Machine-learning estimates, not calculations

estimated r2SCAN+rVV10 run on BaSrTi2O6(110) [perovskite (100)]/SrTiN2(001) interface finished: work of separation = 3.19 J/m²
estimated r2SCAN+rVV10 run on YPo(100)/Ti2AlC(0001) interface finished: work of separation = 2.04 J/m²
estimated r2SCAN+rVV10 run on Ag2BaS2(10-11)/AlInN2(010) [wurtzite (10-10)] interface finished: work of separation = 1.06 J/m²
estimated r2SCAN+rVV10 run on LaOBr(001)/Ag2O(100) interface finished: work of separation = 0.66 J/m²
estimated r2SCAN+rVV10 run on CuAu3(100)/Bi2Al4O9(001) interface (remark: this method failed a lab check: work of separation) finished: work of separation = 0.84 J/m²
estimated r2SCAN+rVV10 run on ThGe(100)/CaMg2N2(0001) interface (remark: this method failed a lab check: work of separation) finished: work of separation = 1.29 J/m²
estimated r2SCAN+rVV10 run on P(010)/SnO(001) interface finished: work of separation = 0.31 J/m²
estimated r2SCAN+rVV10 run on Pt3Sn(111) on Ta-ended TaB2(0001) (aluminium diboride structure) (remark: this method has passed no lab check, and failed one on pairs that react) finished: work of separation = 4.72 J/m²
estimated r2SCAN+rVV10 run on LuS(100)/Ba4Sb2O(001) interface (remark: this method failed a lab check: work of separation) finished: work of separation = 0.58 J/m²
estimated r2SCAN+rVV10 run on Cmcm TiSi2(021) on Fm-3m Cu(111) finished: work of separation = 2.88 J/m²
estimated r2SCAN+rVV10 run on P6222 NbSi2(0001) on Fm-3m YSe(100) finished: work of separation = 1.99 J/m²
estimated r2SCAN+rVV10 run on R-3m Ba2NF(10-14) on Fm-3m LiH(100) finished: work of separation = 0.49 J/m²
estimated r2SCAN+rVV10 run on Fm-3m DyH2(111) on Pnma SrCaGe(001) (remark: this method failed a lab check: work of separation) finished: work of separation = 0.93 J/m²
estimated r2SCAN+rVV10 run on Re(0001) coating on rock salt-structured ZrC(110) (remark: this method has passed no lab check, and failed one on pairs that react) finished: work of separation = 4.92 J/m²
estimated r2SCAN+rVV10 run on Pd3Sn(110)/MgPd(110) interface finished: work of separation = 2.88 J/m²
estimated r2SCAN+rVV10 run on P63/mmc Lu(0001) on Fd-3m LaRh2(111) finished: work of separation = 2.97 J/m²
estimated r2SCAN+rVV10 run on rhombohedral LaAlO3(01-12)/HfSe3(001) interface finished: work of separation = 0.37 J/m²
estimated r2SCAN+rVV10 run on BaSe(100)/InBr(010) interface finished: work of separation = 0.48 J/m²
estimated r2SCAN+rVV10 run on MnIr(110)/NbB(111) interface finished: work of separation = 4.53 J/m²
estimated r2SCAN+rVV10 run on Zr5Al3C(10-10)/Si(100) interface (remark: this method failed a lab check: work of separation) finished: work of separation = 2.79 J/m²
estimated r2SCAN+rVV10 run on I41/amd BaCu2O2(100) on P-3m1 La2O3(0001) finished: work of separation = 0.84 J/m²
estimated r2SCAN+rVV10 run on TaO2(101)/Ta2Ni(211) interface finished: work of separation = 3.22 J/m²
estimated r2SCAN+rVV10 run on TaB2(10-11)/Hf2S(0001) interface finished: work of separation = 4.4 J/m²
estimated r2SCAN+rVV10 run on TaP(101)/SrY2O4(100) interface (remark: this method failed a lab check: work of separation) finished: work of separation = 1.4 J/m²
estimated r2SCAN+rVV10 run on TiAl3(112)/Ni2In3(0001) interface finished: work of separation = 2.05 J/m²
estimated r2SCAN+rVV10 run on Fm-3m HfC(100) on Pnma TiSi(210) finished: work of separation = 2.04 J/m²
estimated r2SCAN+rVV10 run on PtSn(10-11)/V2B3(010) interface finished: work of separation = 3.88 J/m²
estimated r2SCAN+rVV10 run on YRh2(111)/CoB(001) interface finished: work of separation = 4.21 J/m²
estimated r2SCAN+rVV10 run on NiAs(10-10)/NiAl(110) interface finished: work of separation = 1.84 J/m²
estimated r2SCAN+rVV10 run on RbYS2(10-14)/InP(110) interface finished: work of separation = 0.59 J/m²
estimated r2SCAN+rVV10 run on YB4(100)/NaInSe2(01-12) interface (remark: this method failed a lab check: work of separation) finished: work of separation = 1.77 J/m²
estimated r2SCAN+rVV10 run on P-6m2 WN(10-10) on Cmc21 Mg2PN3(100) (remark: this method failed a lab check: work of separation) finished: work of separation = 0.8 J/m²